Estimated by a model fitted to DFT

According to ML-r²SCAN, vacancy-mediated Sb diffusion on the Ge sublattice in diamond-cubic Ge (1- charge state) has a migration barrier of 1.01 eV.
According to ML-predicted HSE, migration of the Se interstitial in rock-salt MgO (2+ charge state) has a migration barrier of 1.46 eV.
According to estimated r²SCAN, vanadium migration by the interstitial mechanism in SnO (P4/nmm) (tetragonal, charge +1) has a migration barrier of 0.91 eV.
At the surrogate r²SCAN level, vacancy-mediated Ru diffusion on the Si sublattice in 3C-SiC (2- charge state) shows a migration barrier of 4.12 eV.
According to ML-predicted HSE, migration of the Sn interstitial in orthorhombic YF3 (neutral charge state) has a migration barrier of 0.67 eV.
At the ML-estimated r²SCAN level, Ti migration by the interstitial mechanism in Si3N4 (P63/m) (β-phase, charge +1) shows a migration barrier of 0.82 eV.
According to ML-predicted r²SCAN, Br migration by the vacancy mechanism in TiN (Fm-3m) (rock-salt, on Ti's site, paired with a vacancy of Ti) has a migration barrier of 3.46 eV.
According to ML-predicted r²SCAN, migration of the Se interstitial in rutile TiO2 (2+ charge state) has a migration barrier of 1.06 eV.
At the ML-predicted r²SCAN level, migration of the Hf interstitial in wurtzite AlN (1+ charge state) shows a migration barrier of 1.75 eV.
According to surrogate HSE, migration of the Cr interstitial in ordered zinc-blende In0.5Ga0.5As (2+ charge state) has a migration barrier of 0.65 eV.
At the ML-estimated HSE level, B migration by the interstitial mechanism in Si2N2O (Cmc21) (orthorhombic, charge +1) shows a migration barrier of 1.55 eV.
At the ML-r²SCAN level, migration of the Mn interstitial in corundum Al2O3 (neutral charge state) shows a migration barrier of 2.39 eV.
According to ML-predicted r²SCAN, vacancy-mediated Ca diffusion on the B sublattice in zinc-blende BN (4- charge state) has a migration barrier of 3.56 eV.
According to surrogate r²SCAN, vacancy-mediated Br diffusion on the Se sublattice in zinc-blende ZnSe (3+ charge state) has a migration barrier of 1.39 eV.
According to ML-predicted r²SCAN, Y migration by the vacancy mechanism in BeO (P63mc) (wurtzite, on Be's site, paired with a vacancy of Be, charge -1) has a migration barrier of 2.56 eV.
At the ML-predicted r²SCAN level, Ba migration by the vacancy mechanism in CaF2 (Fm-3m) (fluorite-type, on Ca's site, paired with a vacancy of Ca, charge -2) shows a migration barrier of 2.62 eV.
According to ML-r²SCAN, migration of the Ga interstitial in garnet Y3Al5O12 (3+ charge state) has a migration barrier of 0.84 eV.
According to ML-r²SCAN, migration of the Mn interstitial in zinc-blende GaSb (2+ charge state) has a migration barrier of 0.59 eV.
At the surrogate HSE level, migration of the Fe interstitial in zinc-blende GaAs (neutral charge state) shows a migration barrier of 0.51 eV.
At the ML-estimated r²SCAN level, Te migration by the vacancy mechanism in C (Fd-3m) (diamond-cubic, on C's site, paired with a vacancy of C, charge -1) shows a migration barrier of 10.06 eV.
At the surrogate r²SCAN level, Br migration by the interstitial mechanism in La2O3 (P-3m1) (hexagonal, charge -1) shows a migration barrier of 0.9 eV.
At the surrogate r²SCAN level, vacancy-mediated Ge diffusion on the Ir sublattice in fcc Ir shows a migration barrier of 2.18 eV.
At the ML-estimated r²SCAN level, vacancy-mediated N diffusion on the Cu sublattice in fcc Cu shows a migration barrier of 0.99 eV.
At the estimated r²SCAN level, migration of the N interstitial in zinc-blende GaP (1+ charge state) shows a migration barrier of 1.47 eV.
According to ML-predicted r²SCAN, vacancy-mediated Cl diffusion on the Ta sublattice in rock-salt TaC has a migration barrier of 4.76 eV.
According to ML-predicted r²SCAN, migration of the Co interstitial in monoclinic ZrO2 (3+ charge state) has a migration barrier of 3.52 eV.
According to estimated r²SCAN, migration of the Li interstitial in bulk 2H-WS2 (1+ charge state) has a migration barrier of 0.63 eV.
At the estimated r²SCAN level, migration of the Pd interstitial in rutile GeO2 (2+ charge state) shows a migration barrier of 1.01 eV.
According to surrogate r²SCAN, migration of the Sn interstitial in zinc-blende CdTe (4+ charge state) has a migration barrier of 1.34 eV.
According to surrogate r²SCAN, migration of the Hf interstitial in bixbyite Sc2O3 (4+ charge state) has a migration barrier of 2.38 eV.
At the estimated HSE level, vacancy-mediated Li diffusion on the Y sublattice in bixbyite Y2O3 (5- charge state) shows a migration barrier of 1.79 eV.
At the ML-predicted HSE level, migration of the Ni interstitial in bixbyite In2O3 (neutral charge state) shows a migration barrier of 0.92 eV.